ML-r2SCAN+rVV10 gives Al$_{3}$AgB$_{3}$H$_{8}$N$_{2}$F (Pna2$_{1}$) an average electron effective mass of 1.12 mₑ.

ML-HSE06 gives Br on the O site (Br$_{O}$) in orthorhombic scandium(III) molybdate (remark: further charges may be stable) an E(+/0) - E$_{VBM}$ of 3.91 eV.